These calculated values have been blurred a little, so none is exact

Within approximate HSE06, Ca on Zr's site next to Y on Zr's site in monoclinic ZrO2 (space group P21/c) is found to have an E_b (Ca_Zr′′ + Y_Zr′ ⇌ (Ca_Zr–Y_Zr)′′′, > 0 is attractive) of 0.04 eV.
Within approximate HSE06, the Cu_i–Sn_Si complex in Si is found to have an E_b (Fermi level at the valence band maximum, > 0 is attractive) of 0.26 eV.
N on O's site next to a vacancy of O in ZrSiO4 (space group I41/amd) was studied in approximate HSE06, where its E_b (neutral defects, > 0 is attractive) equals 1.63 eV.
Within approximate HSE06, Mg on Al's site next to Zn on Al's site in wurtzite AlN (space group P63mc) is found to have an E_b (Mg_Al′ + Zn_Al^× ⇌ (Mg_Al–Zn_Al)′, > 0 is attractive) of -0.18 eV.
The O_i–V_Si complex in beta-Si3N4 was studied in approximate HSE06 (remark: v_Si–O_i can rearrange into a lower defect; v_Si can rearrange into a lower defect), where its E_b (V_Si′′ + O_i′ ⇌ (V_Si–O_i)′′′, > 0 is attractive) equals 0.87 eV.
Within approximate HSE06, the Si_Al–C_As complex in AlAs is found to have an E_b (C_As′ + Si_Al^• ⇌ (C_As–Si_Al)^×, > 0 is attractive) of 0.26 eV.
Be on Ga's site next to a vacancy of Ga in zinc-blende GaAs (space group F-43m) was studied in approximate HSE06 (remark: Be_Ga–v_Ga can rearrange into a lower defect; v_Ga can rearrange into a lower defect), where its E_b (Be_Ga′ + V_Ga′ ⇌ (Be_Ga–V_Ga)′′, > 0 is attractive) equals -0.08 eV.
Within approximate HSE06, the Mg_Si–Cl_C complex in 4H-SiC is found to have an E_b (neutral defects, > 0 is attractive) of 6.02 eV.
Within approximate HSE06, the Cu_i–Ga_Si complex in quartz (SiO2) (space group P3_221, No. 154) is found to have an E_b (Ga_Si′ + Cu_i^• ⇌ (Ga_Si–Cu_i)^×, > 0 is attractive) of 1.35 eV.
Within approximate HSE06, Mg on Ti's site next to Nb on Ti's site in anatase TiO2 (space group I41/amd) (remark: the host may rearrange around Mg_Ti–Nb_Ti(+2); the host may rearrange around Mg_Ti(+1)) is found to have an E_b (Mg_Ti^• + Nb_Ti^• ⇌ (Mg_Ti–Nb_Ti)^••, > 0 is attractive) of -0.27 eV.
The Sc_Mg–F_O complex in MgO was studied in approximate HSE06, where its E_b (F_O^• + Sc_Mg^• ⇌ (F_O–Sc_Mg)^••, > 0 is attractive) equals -0.3 eV.
Within approximate HSE06, Ag on Zn's site next to N on O's site in wurtzite ZnO (space group P63mc) (remark: the host may rearrange around N_O(+3)) is found to have an E_b (Fermi level at the valence band maximum, > 0 is attractive) of 1.47 eV.
Fe on Ga's site next to a vacancy of Ga in wurtzite GaN (space group P63mc) was studied in approximate HSE06, where its E_b (Fe_Ga^× + V_Ga^• ⇌ (Fe_Ga–V_Ga)^•, > 0 is attractive) equals 0.14 eV.
The H_i–Si_Ge complex in alpha-quartz GeO2 (space group P3_121, No. 152) was studied in approximate HSE06, where its E_b (Fermi level at the host's own trapped hole's level, > 0 is attractive) equals -0.02 eV.
The Si_Al–F_O complex in rhombohedral LaAlO3 was studied in approximate HSE06, where its E_b (neutral defects, > 0 is attractive) equals 0.6 eV.
Within approximate HSE06, the V_S–C_S complex in 2H-MoS2 (space group P6_3/mmc, No. 194) is found to have an E_b (neutral defects, > 0 is attractive) of 1.23 eV.
Within approximate HSE06, the Ti_Hf–Ca_Hf complex in baddeleyite-type HfO2 (remark: the host may rearrange around Ca_Hf–Ti_Hf(+2); the host may rearrange around Ca_Hf(0)) is found to have an E_b (Ca_Hf^× + Ti_Hf^• + h⁺ ⇌ (Ca_Hf–Ti_Hf)^••, > 0 is attractive) of 0.25 eV.
The N_O–F_O complex in alpha-Al2O3 (space group R-3c, No. 167) was studied in approximate HSE06 (remark: F_O–N_O(+4) may not be converged; the host may rearrange around F_O–N_O(+4)), where its E_b (F_O^• + N_O^••• ⇌ (F_O–N_O)^••••, > 0 is attractive) equals -1.42 eV.
The H_i–Ca_Y complex in cubic Y2O3 (space group Ia-3, No. 206) was studied in approximate HSE06, where its E_b (Fermi level at the conduction band minimum, > 0 is attractive) equals -0.26 eV.
Ga on Hf's site next to Si on Hf's site in HfZrO4 (space group Pc) (an ordered alloy) was studied in approximate HSE06, where its E_b (Ga_Hf′ + Si_Hf^× ⇌ (Ga_Hf–Si_Hf)′, > 0 is attractive) equals 0.92 eV.
Within approximate HSE06, the V_O–Zn_Cu complex in cuprite (Cu2O) is found to have an E_b (Zn_Cu^• + V_O^× ⇌ (Zn_Cu–V_O)^•, > 0 is attractive) of -0.19 eV.
Si on Hf's site next to a vacancy of Hf in HfSiO4 (space group I41/amd) was studied in approximate HSE06, where its E_b (neutral defects, > 0 is attractive) equals 2.01 eV.
Within approximate HSE06, the V_Ga–Ge_Ga complex in β-Ga2O3 (remark: v_Ga can rearrange into a lower defect) is found to have an E_b (neutral defects, > 0 is attractive) of 3.8 eV.
Si on Sc's site next to interstitial H in cubic Sc2O3 (space group Ia-3) was studied in approximate HSE06, where its E_b (neutral defects, > 0 is attractive) equals 3.22 eV.